{"compound": "bismuth", "space_group": "R-3m, #166", "system": "dilute Cu impurity", "method": "ML-r2SCAN+rVV10", "heat of solution from its element [eV]": 1.6}
{"compound": "CH6BeBr3Sb", "space_group": "Pc", "method": "ML-r2SCAN+rVV10", "mean electron mass [m_e]": 1.2}